Estimates for ideal, clean interfaces

a NbIr(100) (P4/mmm)/CaAg(010) (Cmcm) stack was studied in surrogate r²SCAN+rVV10, where its work of separation equals 2.99 J/m². Within surrogate r²SCAN+rVV10, a PdHg(101) (P4/mmm)/ZnPtF<sub>6</sub>(01-12) (R-3) stack (remark: this method failed a lab check: work of separation) is found to have a work of separation of 0.75 J/m². a SrSe(100) (Fm-3m)/CdSe(10-10) (P6<sub>3</sub>mc) stack was studied in surrogate r²SCAN+rVV10, where its work of separation equals 0.42 J/m². Within surrogate r²SCAN+rVV10, Pm-3m SmRh(111) on R-3 In6WO12(0001) (remark: this method failed a lab check: work of separation) is found to have a work of separation of 2.5 J/m². Within surrogate r²SCAN+rVV10, a NbSi<sub>2</sub>(0001) (P6<sub>2</sub>22)/Al<sub>2</sub>O<sub>3</sub>(0001) (R-3c) stack (remark: this method failed a lab check: work of separation) is found to have a work of separation of 1.57 J/m². Within surrogate r²SCAN+rVV10, a Cu<sub>3</sub>Sn(100) (Pmmn)/Nb<sub>2</sub>AlC(0001) (P6<sub>3</sub>/mmc) stack is found to have a work of separation of 3.82 J/m². Within surrogate r²SCAN+rVV10, a NiSi<sub>2</sub>(111) (Fm-3m)/Hf<sub>3</sub>Al<sub>3</sub>C<sub>5</sub>(0001) (P6<sub>3</sub>/mmc) stack is found to have a work of separation of 2.7 J/m². Within surrogate r²SCAN+rVV10, a Rb<sub>2</sub>SnCl<sub>6</sub>(111) (Fm-3m)/Zr<sub>2</sub>N<sub>2</sub>S(0001) (P6<sub>3</sub>/mmc) stack is found to have a work of separation of 0.38 J/m². Within surrogate r²SCAN+rVV10, a CuGaSe<sub>2</sub>(110) (I-42d)/GdGaO<sub>3</sub>(100) (Pnma) stack is found to have a work of separation of 1.22 J/m². Within surrogate r²SCAN+rVV10, a Rh<sub>2</sub>P(111) (Fm-3m)/IrGe<sub>4</sub>(0001) (P3<sub>1</sub>21) stack is found to have a work of separation of 2.68 J/m². an AlB<sub>2</sub>(0001) (P6/mmm)/TaN(10-11) (P-6m2) stack was studied in surrogate r²SCAN+rVV10, where its work of separation equals 4.49 J/m². a LaZn(110) (Pm-3m)/YGe(001) (Cmcm) stack was studied in surrogate r²SCAN+rVV10, where its work of separation equals 1.92 J/m².